Rough figures, taken from calculations and perturbed at random.

When F_i at the Al0.25Ga0.75N/GaN(0001) heterointerface (at a coverage of 2.85 × 10¹⁴ atoms cm⁻²) is treated with approximate HSE06 hybrid DFT, the energy of segregation to the interface from within GaN is -0.2 eV.
At the approximate r2SCAN meta-GGA level, the energy of segregation to the interface from within GaN for Sc incorporated on Al or Ga sites at the Al0.25Ga0.75N/GaN(0001) heterojunction interface (at a coverage of 2.85 × 10¹⁴ atoms cm⁻²) is about 0.0 eV.
Going by approximate r2SCAN meta-GGA, the segregation energy from bulk Si for Bi_Si at the GaP/Si(001) heterointerface (at a coverage of 1.69 × 10¹⁴ atoms cm⁻²) should be 0.09 eV.
For the energy of segregation to the interface from within GaAs for substitutional Se on the As site at the Al0.25Ga0.75As/GaAs(001) interface (at a coverage of 1.56 × 10¹⁴ atoms cm⁻²), the approximate HSE06 hybrid DFT value is about 0.0 eV.
Approximate HSE06 hybrid DFT energy of segregation to the interface from within AlAs for substitutional C on the As site at the AlAs/GaAs(001) interface (at a coverage of 1.56 × 10¹⁴ atoms cm⁻²): about -0.13 eV.
Result for Cu_i at the In0.5Al0.5P/In0.5Ga0.5P(001) heterointerface (at a coverage of 0.78 × 10¹⁴ atoms cm⁻²), approximate r2SCAN meta-GGA level, energy of segregation to the interface from within In0.5Al0.5P: about 0.01 eV.
The entry for O in place of As or P at the interface of In0.5Ga0.5As on InP(001) (1.43×10¹⁴ per cm²) records the approximate r2SCAN meta-GGA energy of segregation to the interface from within InP as about -0.08 eV.
In the approximate r2SCAN meta-GGA description of Al in place of Ge or Si at the interface of Si0.5Ge0.5 on Si(110) (0.6×10¹⁴ per cm²) (remark: the alloy is an ordered stand-in), the energy of segregation to the interface from within Si0.5Ge0.5 is about 0.0 eV.
